Approximate values from a learned model for real and hypothetical materials.

ML-DFT (r2SCAN) run on Sr2RhIrZn6 (Fmmm) finished: Young's modulus = 56 GPa
ML-DFT (r2SCAN) run on Mn3FeAg3Pt2 (P2/m) finished: real part of the dielectric function at 633 nm = -5
ML-r²SCAN shifted to the HSE06 gap run on KNpN2 (C2/m) finished: estimated absorption threshold measured from the band-gap energy = 0.15 eV
ML-DFT (r2SCAN) run on Zr4CrCu2Al (R-3m) finished: v_t = 2.5 km s⁻¹